ML estimates for materials that may not exist (not first-principles results)

With ML-r2SCAN+rVV10, we obtain for the interface between TiN(001) and Pt-terminated PtCoO2(0001) (remark: this method failed a lab check) an interface separation energy of 4.05 J/m^2.

With ML-r2SCAN+rVV10, we obtain for the interface between CuPd(110) and Ta3N5(110) (remark: this method failed a lab check) an interface separation energy of 1.83 J/m^2.

With ML-r2SCAN+rVV10, we obtain for Re(0001) on BP(110) (zinc blende structure) (remark: this method failed a lab check) an interface separation energy of 3.38 J/m^2.

Calculations on Mg(0001) on SnO2(100) (rutile structure) with ML-r2SCAN+rVV10 (remark: this method failed a lab check) yield an interface separation energy of 3.33 J/m^2.

With ML-r2SCAN+rVV10, we obtain for the interface between Ru(0001) and Ta3N5(110) (remark: this method failed a lab check) an interface separation energy of 2.34 J/m^2.

With ML-r2SCAN+rVV10, we obtain for the interface between Ca(111) and TaN-terminated ε-TaN-structured TaN(0001) (remark: this method failed a lab check) an interface separation energy of 3.02 J/m^2.

Calculations on the interface between TiAl(101) and SrO(110) with ML-r2SCAN+rVV10 (remark: this method failed a lab check) yield an interface separation energy of 1.74 J/m^2.

With ML-r2SCAN+rVV10, we obtain for the interface between Pd(111) and ScPO4(100) (remark: this method failed a lab check) an interface separation energy of 0.76 J/m^2.

Calculations on the interface between Pb(111) and TiSi-terminated Ti5Si3(10−11) with ML-r2SCAN+rVV10 (remark: this method failed a lab check) yield an interface separation energy of 1.68 J/m^2.

Calculations on the interface between Rh(001) and NaCl(001) with ML-r2SCAN+rVV10 (remark: this method failed a lab check) yield an interface separation energy of 0.60 J/m^2.

Calculations on the interface between Pb(111) and VB(101) with ML-r2SCAN+rVV10 (remark: this method failed a lab check) yield an interface separation energy of 1.82 J/m^2.

With ML-r2SCAN+rVV10, we obtain for the interface between W(110) and ZrSi(111) (remark: this method failed a lab check) an interface separation energy of 4.22 J/m^2.

With ML-r2SCAN+rVV10, we obtain for the interface between Na(110) and Ti5Si3(10−10) (remark: this method failed a lab check) an interface separation energy of 1.22 J/m^2.

Calculations on the interface between Mg(0001) and Na2O(111) with ML-r2SCAN+rVV10 (remark: this method failed a lab check) yield an interface separation energy of 0.30 J/m^2.

With ML-r2SCAN+rVV10, we obtain for the interface between Rh(001) and Al-terminated Nb2AlC(0001) (remark: this method failed a lab check) an interface separation energy of 5.45 J/m^2.

Calculations on Ta(110) on SrO(001) (rock salt structure) with ML-r2SCAN+rVV10 (remark: this method failed a lab check) yield an interface separation energy of 1.27 J/m^2.